Rough figures, taken from calculations and perturbed at random

With approximate HSE06, we obtain for the Si-Al pair (Si_Ge–Al_Ge) in hexagonal GeO₂ a pairing energy for neutral pair from neutral constituents (energy released on pairing) of 0.04 eV.

Calculations on the C-Be pair (C_As–Be_B) in cubic BAs in No. 216 with approximate HSE06 yield an E_CBM - E(-1/-2) of 1.7 eV.

With approximate HSE06, we obtain for a vacancy of O next to a vacancy of Sc in cubic Sc2O3 in Ia-3 a pairing energy for neutral pair from neutral constituents (energy released on pairing) of 6.23 eV.

With approximate HSE06, we obtain for the Sb-P pair (Sb_Si–P_Si) in zinc-blende SiGe (ordered mixed crystal) (remark: at or just beyond a band edge in HSE06) an E_CBM - E(+1/0) of -0.18 eV.

With approximate HSE06, we obtain for Sc on Zr's site next to interstitial H in monoclinic ZrO2 in P21/c a pairing energy for Sc_Zr⁻¹ + Hᵢ⁺¹ ⇌ (Sc_Zr-Hᵢ)⁰ (energy released on pairing) of 0.71 eV.

With approximate HSE06, we obtain for the Cd-Al pair (Cd_Ga–Al_Ga) in GaN a pairing energy for neutral pair from neutral constituents (energy released on pairing) of 0.57 eV.

With approximate HSE06, we obtain for the Hf-B pair (Hf_Si–B_Si) in alpha-quartz SiO₂ in No. 154 a pairing energy for EF at midgap (energy released on pairing) of 0.76 eV.

Calculations on the Zn-Zn pair (Zn_Ga–Zn_Ga) in monoclinic ZnGaInO₄ in No. 10 (ordered mixed crystal) with approximate HSE06 yield a pairing energy for Zn_Ga⁻¹ + Zn_Ga⁻¹ ⇌ (Zn_Ga-Zn_Ga)⁻² (energy released on pairing) of -0.61 eV.

Calculations on Pd migration by the interstitial mechanism in Ga2O3 in C2/m (β-phase, charge 0) with approximate r2SCAN yield a migration energy along [0 1 0] of 0.36 eV.

Calculations on the vacancy-C pair (V_As–C_As) in AlAs with approximate HSE06 yield a pairing energy for EF at the VBM (energy released on pairing) of 1.29 eV.

Calculations on vacancy-mediated Ti diffusion on the In sublattice in bixbyite In₂O₃ (q=-2) with approximate HSE06 (remark: The lowest form's or the saddle's largest moves, in the smaller cell and then in HSE06, add up to over 0.8 Å, so HSE06's value is less sure) yield a migration barrier for 3D percolation of 2.58 eV.

With approximate r2SCAN, we obtain for interstitial vanadium diffusion in Si (q=0, unpaired electrons: 1) (remark: If the spin changes on the way, to 5 unpaired electrons, the barrier in r2SCAN could be as low as 1.18 eV; In HSE06 the form with 5 unpaired electrons is 0.09 eV lower, and its own barrier is 1.00 eV; If the spin changes on the way, to 3 unpaired electrons, the barrier in r2SCAN could be as low as 1.38 eV; If the spin changes on the way, to 3 unpaired electrons, the barrier in HSE06 could be as low as 1.12 eV) a migration barrier for 3D percolation of 2.03 eV.